Machine-learning estimates, not calculations

{"compound": "anti-ThCr2Si2-type La2BiO2 (103)/monoclinic TiO (001) stack", "method": "estimated r2SCAN+rVV10", "work of separation [J/m²]": 1.93}
{"compound": "orthorhombic PdSi (011)/orthorhombic InGaN2 (110) [wurtzite (10-10)] stack", "method": "estimated r2SCAN+rVV10", "remark": "this method failed a lab check: work of separation", "work of separation [J/m²]": 3}